Machine-learning estimates, not calculations

Compound & Theory & Remark & Work of separation [J/m²] \\
\hline
cubic ThTe (110) on top of cubic CdF$_2$ (110) & ML-predicted r2SCAN+rVV10 & this method failed a lab check: work of separation & 1.99 \\
cubic YP (100) on top of cubic GdSb (100) & ML-predicted r2SCAN+rVV10 & - & 1.12 \\
orthorhombic Pd$_7$Se$_4$ (010) on top of cubic Ar (110) & ML-predicted r2SCAN+rVV10 & this method failed a lab check: work of separation & 0.17 \\
cubic PrH$_2$ (111) on top of orthorhombic LaYO$_3$ (110) & ML-predicted r2SCAN+rVV10 & this method failed a lab check: work of separation & 1.02 \\
tetragonal NbP (101) on top of orthorhombic NiB (111) & ML-predicted r2SCAN+rVV10 & - & 2.79 \\
cubic MgPd (110) on top of cubic Cs (110) & ML-predicted r2SCAN+rVV10 & - & 0.77 \\
interface between Be (0001) and TiSi$_2$ (010) (C49 structure) & ML-predicted r2SCAN+rVV10 & this method has passed no lab check, and failed one on pairs that react & 2.63 \\
interface between Cr (110) and B-terminated NbB$_2$ (0001) (aluminium diboride structure) & ML-predicted r2SCAN+rVV10 & this method has passed no lab check, and failed one on pairs that react & 4.87 \\